Estimates, from a fitted model

For each compound: ML-estimated hardness [GPa]; ML-estimated volume per atom [Å³/atom]; ML-estimated formation enthalpy [eV/atom]; ML-estimated modulus of rigidity [GPa]
Ni0.02Rh0.98: 1.01, 13.8, 0.01, 150
Pb₁.₉₅I₁.₈₃₆Rh₁.₂₂₄Ir₀.₀₁Pt₀.₀₁S₁.₉₇: 0.95, 28, -0.49, 12
BaC₂NiO₆: 4.06, 12.0, -2.01, 33
Ho₂MnN₄: 9.6, 13.3, -1.25, 70
AuSbSe: 2.59, 25, -0.14, 19
C₂NZr₃: 26.8, 12.6, -1.42, 180
FeTi₂: 5.1, 14.8, -0.16, 47
C2/c V₂.₂₉Cr₀.₂₈₂Fe₀.₀₁₈Ti₀.₄₁O₅: 11.6, 10.4, -2.66, 77